We used a machine-learned model to estimate what the named method would give for every value below; these are not calculations or measurements. Some random noise has been added.

For an interface between Zr₅Ge₃ and Si (110) containing the Zr interstitial (remark: an idealized interface), the ML-r2SCAN dopant segregation energy is about -3.10 eV.
The ML-r2SCAN number for the bulk-to-interface segregation energy of a single S interstitial placed at the PdGe (MnP type)-on-Ge (111) interface (remark: an idealized interface) is -3.2 eV.
For the segregation energy (negative when the best interface site is more stable than a site inside the semiconductor) for a single Pd interstitial where Mg₂La meets Si (111) (remark: an idealized interface), the ML-r2SCAN value is -1.99 eV.
In this work, the segregation energy (negative when the best interface site is more stable than a site inside the semiconductor) for Ru at an interstitial site at the buried interface of EuSi₂-covered Si (110) (remark: an idealized interface) at the ML-r2SCAN level is -3.17 eV.
For a system consisting of a single Al atom replacing Si at the Cr₃Ga (relaxed from COD 1524415)/Si (111) interface (remark: an idealized interface), the ML-r2SCAN dopant segregation energy (best interface site relative to the semiconductor interior, negative if the interface is preferred) is about -1.3 eV.
At the ML-r2SCAN level, the segregation energy (energy change on moving the dopant from inside the semiconductor to its most stable interface site) for the Te-on-Si substitution at the buried interface of Os (hcp)-covered Si (110) (remark: an idealized interface) is -1.76 eV.
Property: segregation energy (energy change on moving the dopant from inside the semiconductor to its most stable interface site); system: an interstitial Co atom where TaIr₃ (relaxed from COD 1538001) meets Si (110) (remark: an idealized interface); ML-r2SCAN value: -1.46 eV.
In ML-r2SCAN, the interfacial segregation energy (energy at the preferred interface site, taking the semiconductor interior as zero) associated with the Cl_i defect where Sn meets Si (111) (remark: an idealized interface) is -3.2 eV.
Q: What is the ML-r2SCAN best-site segregation energy (interface minus semiconductor interior) for the Ta_i defect located at the SiGe (110)/Mg (hcp) boundary (remark: an idealized interface)? A: about -1.1 eV.
